Machine-learning estimates, not calculations

| compound | symmetry | system | method | result |
|---|---|---|---|---|
| wurtzite AlN | - | As replacing a N atom paired with Na substituting for Al | ML-predicted HSE06 | binding energy in the neutral charge state 2.47 eV |
| 4H-SiC | P63mc | Pt on Si's site next to vanadium (V, which isn't a vacancy) on Si's site | ML-estimated HSE06 | complex binding energy (positive if bound) for E_F at the CBM -0.45 eV |